Estimates, from a fitted model

ML-estimated thermal conductivity k [W/mK]
NaSbP2Se6, 0.95
Rb0.05K0.95Cl, 4.10
NaSm(WO4)2, 2.54
LaRbSeO, 2.05
CrSnPt3, 8.7
Er5Sb2Sn2, 7.8
cubic Zr0.35Ti0.65CoSb (F-43m, no. 216), 13.7
Mg2Si0.7Ge0.3, 3.99
Sc2Ge2O7, 7.2
Ta3.8Nb1.2Si3, 19.9
HScRu3O8, 3.75
rhombohedral AuCrAl2 (R-3m, no. 166), 21.8
Gd4PdGa12, 17.3
NaHoTi2O6, 1.96
Rb0.5K0.5F, 2.12
BaSi4Au2, 10.4
CdGa2SiS6, 1.35
Re0.2W0.8C, 57
Cu0.6528Tl0.0272Ag0.3InTe2, 1.50
KCaF3, 4.44
Ba3(FeAs2)2, 1.80
Sr2ScMnO6, 4.08
LaScCrO6, 3.12
cubic La1.69Ca2.31Bi3 (I-43d, no. 220), 1.14